Estimates, from a fitted model

# ML-estimated elastic constant C12 [GPa]; ML-estimated indentation hardness [gigapascals]; ML-estimated Debye temperature [K]; ML-estimated heat of formation [eV atom⁻¹]; ML-estimated shear modulus [gigapascals]
PbMg0.9Nb0.1O3: 103, 6.2, 400, -1.83, 63
Ru2Tm: 149, 5.5, 250, -0.34, 49.5
Mg3Al1.88Bi0.12Si3O12: 114, 16, 770, -3.22, 93
Ni4CdGd: 101, 4.9, 310, -0.32, 55
Mg0.97Mn0.03O2H2: 43.5, 3.6, 570, -1.90, 36.7
Pm-3m TlCaF3: 27.6, 1.6, 270, -3.17, 25.4
InSiNi2: 133, 4.2, 300, -0.34, 49.5
Ca0.95Ba0.05S: 26.2, 2.8, 420, -2.47, 41.0
RbF0.06Cl0.94: 7.1, 0.13, 170, -2.26, 7.8
W6Ca6I3N11: 82, 7.3, 300, -0.98, 54
Zn0.2Be0.8: 34.5, 6.0, 900, -0.04, 116
Nb4O3: 134, 11, 470, -1.88, 114
Ba5P3O12F: 46.3, 4.0, 360, -3.33, 33.4
Ta2CeKO7: 72, 8, 370, -3.23, 59
RhTi2: 138, 4.2, 360, -0.55, 47.6
Ta0.9259Nb0.0591S2: 53, 3.9, 250, -1.19, 33.3